Task: estimate the ML-r²SCAN+rVV10 result for C<sub>10</sub>H<sub>19</sub>PO [#174].
Answer: K<sub>0</sub> 10.0 GPa

Task: estimate the ML-r²SCAN+rVV10 with HSE06 band edges result for the Os(0001)/monolayer GeS junction (remark: this method failed a lab check).
Answer: electron Schottky barrier 0.92 eV

Q: What does ML-r²SCAN give for Ba<sub>3</sub>Sr<sub>6</sub>Ir [#63]?
A: The modulus of rigidity is 6.8 GPa.

Q: What does ML-r²SCAN give for the (103) surface of CdAl<sub>3</sub>Sb<sub>3</sub>Te [#25]?
A: The IP is 5.16 eV.